To the reader: each result here is what a machine-learned model estimates the named functional would give, not a calculation or measurement. Some random noise has been added.

The estimated r2SCAN+rVV10 functional places the work of separation (relaxed separated slabs minus the joined interface, per unit area, with the impurity on its preferred side) for an overlayer of Bi(0001) on W-ended W2B(001) (CuAl2 structure) with 1.3e15 atoms/cm² of F at the buried interface (remark: this method has passed no lab check, and failed one on pairs that react) at 0.48 J/m².
The value we adopt for the estimated r2SCAN interfacial work of separation (both surfaces relaxed, impurity retained by the one that binds it more strongly) of a film of NiAl(110) on HfN(001) (rock salt structure) with 1.4e15 S atoms per square centimetre at the interface (remark: not checked against measurements) is 1.4 J/m2.
For the separation energy per unit area (after relaxation, impurity kept on the side that minimizes the energy) of TiN(001) on NiSi2(110) (fluorite structure) with 0.39 ML of B where the two meet (remark: this method has passed no lab check, and failed one on pairs that react), estimated r2SCAN+rVV10 yields 2.7 J/m2.
The interfacial work of separation for a layer of CuPd(110) on a substrate of ZnGa2O4(001) (spinel structure) with 5.8 Al atoms per square nanometre sandwiched between them (remark: this method failed a lab check: a work of adhesion's change between two substrates), according to estimated r2SCAN+rVV10, is 2.3 J/m².
The estimated r2SCAN data give the impurity-modified work of separation for the Ni(111)/SrMoO4(001) (scheelite structure) boundary decorated with C at an areal density of 6.0 nm^-2 (remark: not checked against measurements) as 0.7 J/m².
